Neural-network predictions for materials that may not exist (not simulated directly):

ML-DFT (r2SCAN) gives YCu3S3 (P-31m) an ε∞ of 8.8.
ML-DFT (r2SCAN) gives Ca2SO5 (I4mm) an ε∞ of 2.69.
ML-HSE06, on the structure from r²SCAN+U predicts that MgNa2SiO4 (Pc) has an ε∞ of 2.35.
ML-r²SCAN+U and HSE06 gives YMnO3 (P63/mmc) an ε∞ of 4.62.
ML-r²SCAN and r²SCAN+rVV10 gives MgBr2 (Fm-3m) an ε∞ of 3.33.
ML-DFT (r2SCAN) gives UK2O2Se2 (C2/m) an ε∞ of 4.59.
ML-DFT (r2SCAN) predicts that Y2GeMoO8 (I-4) has an ε∞ of 4.40.
ML-DFT (r2SCAN) gives PuCu8P7PbS10 (Pnma) an ε∞ of 10.5.
ML-r²SCAN+U and HSE06 gives NiLi2O2 (R-3m) an ε∞ of 3.66.
ML-hybrid DFT (HSE06) gives SrAlSiN3 (Cc) an ε∞ of 4.38.
ML-DFT (r2SCAN) predicts that Ba2ScSiAgF12 (P-31c) has an ε∞ of 2.29.
ML-r²SCAN+U and HSE06 predicts that Mn2TiCa3O9 (Pnma) has an ε∞ of 6.19.
ML-hybrid DFT (HSE06) predicts that Mg3Cs2Si2S8 (P-1) has an ε∞ of 3.57.
ML-hybrid DFT (HSE06) predicts that RbWOBr4 (C2/m) has an ε∞ of 4.44.
ML-r²SCANh gives Sr2SiS8O28 (P21/c) an ε∞ of 2.31.
ML-DFT (r2SCAN) gives TiSO6H2 (P21/c) an ion-clamped dielectric constant (r²SCAN) of 3.38.
ML-DFT (r2SCAN) gives Li10Se7 (Pnma) an ion-clamped dielectric constant (r²SCAN) of 4.92.
ML-hybrid DFT (HSE06) predicts that AsSO5 (P-1) has an ε∞ of 3.42.
ML-hybrid DFT (HSE06) gives HgMg2Te3 (Fdd2) an ε∞ of 6.38.
ML-DFT (r2SCAN) gives Mg4GaSi3Sn2GeP9 (Cm) an ion-clamped dielectric constant (r²SCAN) of 9.3.
ML-DFT (r2SCAN) predicts that Mo2Cu2Sr7N10 (C2) has an ε∞ of 6.34.
ML-DFT (r2SCAN) gives AgNa2K3Cs2Te4 (P-3m1) an ion-clamped dielectric constant (r²SCAN) of 4.10.
ML-hybrid DFT (HSE06) gives YGdCs3BO6 (Pmn21) an ε∞ of 3.25.
ML-DFT (r2SCAN) predicts that Cd4TeSe3 (P-43m) has an ion-clamped dielectric constant (r²SCAN) of 6.87.
ML-r²SCAN and HSE06 predicts that Bi6La2Se8SO3 (P21/c) has an ε∞ of 11.4.
ML-hybrid DFT (HSE06) predicts that Sc2BeS4 (Fd-3m) has an ε∞ of 6.24.
ML-hybrid DFT (HSE06) gives Al2ScYO6 (P1) an ε∞ of 3.60.
ML-hybrid DFT (HSE06) gives Li3Ge3MoO7 (P2) an ε∞ of 4.18.
ML-DFT (r2SCAN) gives NaZnMoO4H (P212121) an ε∞ of 3.18.
ML-hybrid DFT (HSE06) gives Ge3Sb2S9 (P63/m) an ε∞ of 6.05.
ML-DFT (r2SCAN) predicts that GaPrOTe2 (Pca21) has an ε∞ of 8.2.
ML-hybrid DFT (HSE06) gives Ra3MnTa2O9 (P-3m1) an ε∞ of 4.28.